# Approximate values from a learned model for real and hypothetical materials

When YInBi2S5 (space group I-4m2, #119) is calculated with ML-r2SCAN+rVV10, the spectral reflectance R(λ) at 450 nm is 36.0 %.

We ran ML-r2SCAN+rVV10 and r2SCAN on Ba5Ca5Mg5Sb6As4 (space group Cmc21) and found that its maximum longitudinal piezoelectric stress coefficient is 0.17 C m⁻².